According to ML-r2SCAN with hybrid band edges, a-Ge<sub>0.5</sub>Nb<sub>0.5</sub>O<sub>1.37</sub>N<sub>0.59</sub> in contact with GaN (remark: a learned potential made the glass; this method failed a lab check) has an electron barrier of 0.58 eV.

According to ML-r2SCAN with hybrid band edges, a-Ta<sub>0.7</sub>B<sub>0.3</sub>O<sub>2.2</sub> in contact with GaN (remark: a learned potential made the glass; this method failed a lab check) has an electron barrier of 1.44 eV.

According to ML-r2SCAN with hybrid band edges, amorphous Ti0.9Al0.1O1.95 on GaN (remark: a learned potential made the glass; this method failed a lab check) has an electron barrier of 0.69 eV.

At the ML-r2SCAN with hybrid band edges level, amorphous Hf0.8Nb0.2O1.8N0.2 on GaN (remark: a learned potential made the glass; this method failed a lab check) shows an electron barrier of 1.06 eV.

At the ML-r2SCAN with hybrid band edges level, a-Y<sub>0.7</sub>La<sub>0.3</sub>O<sub>1.5</sub> in contact with GaN (remark: a learned potential made the glass; this method failed a lab check) shows an electron barrier of 1.52 eV.

According to ML-r2SCAN with hybrid band edges, a-Ti<sub>0.6</sub>Ca<sub>0.4</sub>O<sub>1.16</sub>N<sub>0.29</sub> in contact with WS<sub>2</sub> monolayer (remark: a learned potential made the glass; this method failed a lab check) has an electron barrier of 1.70 eV.

According to ML-r2SCAN with hybrid band edges, amorphous Ta1O1.52N0.65 on monolayer MoTe2 (remark: a learned potential made the glass; this method failed a lab check) has an electron barrier of 0.18 eV.

According to ML-r2SCAN with hybrid band edges, a-Al<sub>0.8</sub>Zn<sub>0.2</sub>O<sub>1.4</sub> in contact with MoS<sub>2</sub> monolayer (remark: a learned potential made the glass; this method failed a lab check) has an electron barrier of 1.91 eV.

At the ML-r2SCAN with hybrid band edges level, a-B<sub>0.6</sub>P<sub>0.4</sub>O<sub>1.9</sub> in contact with MoTe<sub>2</sub> monolayer (remark: a learned potential made the glass; this method failed a lab check) shows an electron barrier of 2.68 eV.

At the ML-r2SCAN with hybrid band edges level, amorphous B0.9Er0.1O1.05 on GaAs (remark: a learned potential made the glass; this method failed a lab check; 4f levels left out) shows an electron barrier of 3.82 eV.

According to ML-r2SCAN with hybrid band edges, a-Mg<sub>2</sub>Nd<sub>2</sub>O<sub>5</sub> in contact with 4H-SiC (remark: a learned potential made the glass; this method failed a lab check; 4f levels left out) has an electron barrier of 0.00 eV.

At the ML-r2SCAN with hybrid band edges level, a-Al<sub>0.9</sub>Mg<sub>0.1</sub>S<sub>0.88</sub>N<sub>0.38</sub> in contact with 3C-SiC (remark: a learned potential made the glass; this method failed a lab check) shows an electron barrier of 2.10 eV.